Machine-learning estimates, not calculations

With ML-predicted HSE06, we obtain for the Ca_Hf-Li_Hf complex in monoclinic HfO2 a binding energy in the neutral charge state of 1.25 eV.